LaSm₃GaCoRh₁₀ (R3m, rhombohedral)
functional: ML-r²SCAN
reflectance (550 nm): 61.3 %

In3AsSSe2 (Cm)
functional: ML-r2SCAN+rVV10 and r2SCAN
largest longitudinal e: 0.33 C/m²

VIr₂Zn (P4/mmm, tetragonal)
functional: ML-r²SCAN
unscreened plasma energy of free electrons: 6.13 eV

LaSbO4 (C2/c)
functional: ML-r²SCAN
Debye temperature of the mean phonon frequency: 659 K

CaGeWO6 (P-31c)
functional: ML-r²SCAN
electron mass (in the ab plane): 0.67 m_e

Au (111) deposited on Al-terminated V₂AlC (0001)
functional: ML-r2SCAN+rVV10
spacing: 2.17 Å

BiBr₃ (bismuth(III) bromide) (R3̄, rhombohedral), (0001) face, from the bulk band edges
functional: ML-r2SCAN+U+rVV10
electron affinity: 4.23 eV

CsP₂IO₈ (P1̄, triclinic), for T = 300 K
functional: ML-r²SCAN
frequency below which heat is carried (50%): 47.7 cm-1

Ir₄Au₄Sn (I4/mmm, tetragonal)
functional: ML-r²SCAN
interband ε2 (5 eV): 6.74

BaCo(InO3)F2 (P63)
functional: ML-r2SCAN+U and HSE06
largest harvesting figure: 2.53 GPa

RbGaSe₂ (I4/mcm, tetragonal)
functional: ML-r2SCAN+rVV10
density: 4.63 g/cm³

La12Mn10AsW (Pnnn)
functional: ML-r²SCAN
cohesive energy with spin-orbit coupling: 3.84 eV/atom